Task: estimate the ML-r²SCAN on a learned potential's paths result for Se diffusion via vacancies in MgWSe4 (P2/c) (ion charge: -2, path: the easiest).
Answer: activation barrier for hopping 1.07 eV

Q: What does ML-r²SCAN+rVV10 with HSE06 band edges give for the TiSe2/1L GaTe contact (remark: this method failed a lab check)?
A: The electron barrier height is 1.67 eV.

Q: What does ML-r²SCAN with hybrid band edges give for an a-Si0.7B0.3N1.23/GaN stack (remark: a learned potential made the glass; this method failed a lab check)?
A: The electron barrier height is 2.23 eV.

Task: estimate the ML-DFT-r2SCAN result for Sr3NiZn2 (Pnma).
Answer: plasma energy ħω_p 2.22 eV